Every entry in this file is a machine-learned estimate of what the listed functional would return, not a calculated or measured result. Some random noise has been added.

Entry for Ta(110) on NaCl(001) (rock salt structure) with a sheet density of 5.2e14 S atoms per cm² where the two meet (remark: not checked against measurements): estimated r2SCAN interfacial work of separation = 0.33 J/m².
For reference, the estimated r2SCAN relaxed adhesion energy (work per area to split the interface, minimized over which surface keeps the impurity) for Au(111) on LaScO3(001) (orthorhombic perovskite structure) with an amount of B equivalent to 1/2 ML trapped beneath the film (remark: not checked against measurements) is about 1.23 J/m2.
What does estimated HSE06 give for the neutral-pair binding energy (positive when the pair is more stable than its separate neutral parts) of one F atom in place of a host Ge atom immediately neighbouring a single Cd atom replacing Si in SiGe, ordered as zinc blende (the real alloy is random)? 2.2 eV.
What does estimated r2SCAN give for the segregation energy (best interface site versus semiconductor bulk, negative values favour pile-up) of a single Ag interstitial at the interface of Si(110) with an overlayer of CaGe (remark: an idealized interface)? about -2.8 eV.
Our estimated r2SCAN+rVV10 estimate of the separation energy per unit area (after relaxation, impurity kept on the side that minimizes the energy) for the Nb(110)/HfSi(210) (FeB structure) junction incorporating 1.4e15 Zr atoms per square centimetre (remark: this method has passed no lab check, and failed one on pairs that react) is 3.3 J/m2.
With the estimated r2SCAN+rVV10 functional, the film-substrate work of separation (including relaxation, with the impurity remaining on the surface where it is more stable) for baryte-type BaSO4(100) coated with Au(111), with an amount of S equivalent to 0.60 ML at the boundary (remark: this method failed a lab check: a work of adhesion's change between two substrates) works out to about 0.40 J/m2.
Estimated HSE06 predicts the binding energy (energy released when two neutral defects form a neutral pair) for the Ag_Mo substitutional defect immediately neighbouring the Ti-on-Mo substitution in bulk 2H-MoS2 to be 0.9 eV.
Density functional theory with estimated r2SCAN+rVV10 puts the work of separation after relaxation for TiAl(101)/BeAl2O4(101) (olivine structure) with Cl at 3.5 atoms per nm² between film and substrate (remark: this method failed a lab check: a work of adhesion's change between two substrates) at about 0.67 J/m2.
We report the estimated r2SCAN segregation energy (final minus initial energy as the dopant leaves the semiconductor interior for the best interface site) for substitutional Ga on the Si site at the NbIr (relaxed from COD 2310164)/Si(110) interface (remark: an idealized interface) as -0.6 eV.
With exchange and correlation described by estimated HSE06, the binding energy (drop in energy from two distant neutral defects to one neutral pair) for the nearest-neighbour pair of an interstitial Cr atom and a single Te atom replacing O in MgO is about 1.21 eV.
Note on the Cu-on-Zn substitution and a single Bi atom replacing Zn in adjacent positions in the zinc-blende ZnTe lattice: pairing energy (isolated neutral defects minus neutral pair, positive if bound) with estimated HSE06 is 1.6 eV.
Estimated association energy (energy released on pairing, with all species neutral) for SiGe, ordered as zinc blende (the real alloy is random) with the N-on-Si substitution sitting right next to substitutional O on the Si site (estimated HSE06): about 1.37 eV.
The defect-pair binding energy (all species neutral, positive for attraction) for a pair of adjacent defects in Ge (Fd-3m) comprising the Cl_i defect and the Nb_i defect, according to estimated HSE06, is 0.42 eV.
If you need the solute segregation energy (energy with the dopant at its preferred interface site less that with it in the semiconductor) for S on a host lattice site placed at the Ru (hcp)-on-Si(110) interface (remark: an idealized interface), estimated r2SCAN gives -1.9 eV.
For one Se atom in place of a host As atom and the Si-on-As substitution in adjacent positions in the In0.5Ga0.5As, with In and Ga in alternate (001) planes (the real alloy is mostly random) lattice (remark: all defects neutral), the pairwise binding energy expected from estimated HSE06 is 1.0 eV.
With estimated r2SCAN, the interfacial work of separation (both surfaces relaxed, impurity retained by the one that binds it more strongly) for the Pd(111)-on-wolframite-type ZnWO4(010) interface carrying F at a coverage of 0.15 ML (remark: not checked against measurements) is 0.7 J/m².
